Machine-learning estimates, not calculations

Calculations on I41/amd MoB(001) on I4/mmm SrO2(001) with ML-r²SCAN+rVV10 (remark: this method failed a lab check: work of separation) yield a work per unit area to separate the interface into two free surfaces of 1.68 J m-2. Calculations on Pm-3m LuMg(110) on P-6m2 NbN(10-10) with ML-r²SCAN+rVV10 yield a work per unit area to separate the interface into two free surfaces of 3.48 J m-2. With ML-r²SCAN+rVV10, we obtain for cubic Ni3Ge(110) on zinc-blende ZnTe(110) (remark: this method failed a lab check: work of separation) a work per unit area to separate the interface into two free surfaces of 2.18 J m-2. Calculations on cubic SrMg(100) on hexagonal Dy(10-10) with ML-r²SCAN+rVV10 yield a work per unit area to separate the interface into two free surfaces of 1.6 J m-2. With ML-r²SCAN+rVV10, we obtain for cubic CuCl(110) on half-Heusler NbFeSb(110) a work per unit area to separate the interface into two free surfaces of 1.39 J m-2. Calculations on tetragonal TaAs(001) on γ′-Cu3Al(100) with ML-r²SCAN+rVV10 yield a work per unit area to separate the interface into two free surfaces of 4.14 J m-2. With ML-r²SCAN+rVV10, we obtain for P63/mmc VP(10-10) on I4/mcm Ta2Ni(101) a work per unit area to separate the interface into two free surfaces of 4.2 J m-2. Calculations on F-43m NbRuSb(100) on F-43m GaSb(100) with ML-r²SCAN+rVV10 yield a work per unit area to separate the interface into two free surfaces of 2.13 J m-2. Calculations on cubic TaC(100) on orthorhombic Na2PtO2(001) with ML-r²SCAN+rVV10 (remark: this method failed a lab check: work of separation) yield a work per unit area to separate the interface into two free surfaces of 0.86 J m-2. With ML-r²SCAN+rVV10, we obtain for β-BaO2H2(001) on scheelite-type SrZnF4(112) a work per unit area to separate the interface into two free surfaces of 0.99 J m-2. Calculations on cubic LaMg(110) on hexagonal Ti(10-11) with ML-r²SCAN+rVV10 yield a work per unit area to separate the interface into two free surfaces of 2.48 J m-2. Calculations on Fm-3m Au(100) on Fm-3m Ag(110) with ML-r²SCAN+rVV10 yield a work per unit area to separate the interface into two free surfaces of 2.44 J m-2. With ML-r²SCAN+rVV10, we obtain for cubic Sc3InN(100) on orthorhombic AuSn4(010) a work per unit area to separate the interface into two free surfaces of 2.01 J m-2. Calculations on cubic Fe(100) on orthorhombic LaAsTe(001) with ML-r²SCAN+rVV10 (remark: this method failed a lab check: work of separation) yield a work per unit area to separate the interface into two free surfaces of 2.25 J m-2. Calculations on CoAl(110) on Sr2TiO4(001) (K2NiF4 structure) with ML-r²SCAN+rVV10 (remark: this method failed a lab check: a work of adhesion's change between two substrates) yield a reversible work per unit area to separate the interface into two free surfaces of 0.94 J m-2. With ML-r²SCAN+rVV10, we obtain for P-3m1 Sc2C(0001) on Pm-3m Ti3AlN(100) a work per unit area to separate the interface into two free surfaces of 2.51 J m-2. Calculations on rhombohedral B(10-11) on orthorhombic OsP2(010) with ML-r²SCAN+rVV10 yield a work per unit area to separate the interface into two free surfaces of 3.74 J m-2. Calculations on orthorhombic Ba2ZnAs2(010) on trirutile MgSb2O6(001) with ML-r²SCAN+rVV10 yield a work per unit area to separate the interface into two free surfaces of 2.17 J m-2. Calculations on Fm-3m NiSi2(110) on R-3m LaCuO2(11-20) with ML-r²SCAN+rVV10 (remark: this method failed a lab check: work of separation) yield a work per unit area to separate the interface into two free surfaces of 0.93 J m-2. Calculations on P63/mmc MnAs(10-10) on Ibam V6Si5(110) with ML-r²SCAN+rVV10 yield a work per unit area to separate the interface into two free surfaces of 2.48 J m-2. Calculations on tetragonal TiAl(001) on cubic GaAs(100) with ML-r²SCAN+rVV10 (remark: this method failed a lab check: work of separation) yield a work per unit area to separate the interface into two free surfaces of 3.69 J m-2. With ML-r²SCAN+rVV10, we obtain for C2/m BiS2(10-1) on P4/nmm AgLaOS(102) a work per unit area to separate the interface into two free surfaces of 1.08 J m-2. With ML-r²SCAN+rVV10, we obtain for cubic ZrIr3(100) on cubic TaN(100) a work per unit area to separate the interface into two free surfaces of 4.53 J m-2. Calculations on hexagonal Hf(10-11) on orthorhombic Ti3B4(001) with ML-r²SCAN+rVV10 yield a work per unit area to separate the interface into two free surfaces of 3.21 J m-2. With ML-r²SCAN+rVV10, we obtain for orthorhombic AuSn4(010) on rhombohedral MoS2(0001) (remark: this method failed a lab check: work of separation) a work per unit area to separate the interface into two free surfaces of 0.34 J m-2. With ML-r²SCAN+rVV10, we obtain for trigonal Co2AlSi2(11-20) on L12 VIr3(111) a work per unit area to separate the interface into two free surfaces of 4.44 J m-2. With ML-r²SCAN+rVV10, we obtain for P-3m1 Li2CeP2(0001) on Cmc21 Si2N2O(100) a work per unit area to separate the interface into two free surfaces of 1.83 J m-2. With ML-r²SCAN+rVV10, we obtain for monoclinic Ni3Sn4(100) on cubic PrN(100) (remark: this method failed a lab check: work of separation) a work per unit area to separate the interface into two free surfaces of 2.08 J m-2. With ML-r²SCAN+rVV10, we obtain for tetragonal MoO2(001) on hexagonal YCu5(10-10) a work per unit area to separate the interface into two free surfaces of 2.79 J m-2. With ML-r²SCAN+rVV10, we obtain for fcc Pd(100) on tetragonal CrO2(101) a work per unit area to separate the interface into two free surfaces of 2.15 J m-2. With ML-r²SCAN+rVV10, we obtain for cubic ScAl3(110) on chalcopyrite CuAlTe2(110) (remark: this method failed a lab check: work of separation) a work per unit area to separate the interface into two free surfaces of 1.48 J m-2. Calculations on Au(001) on a TaSi2(11−21) substrate with ML-r²SCAN+rVV10 (remark: this method has passed no lab check, and failed one on pairs that react) yield a reversible work per unit area to separate the interface into two free surfaces of 2.76 J m-2.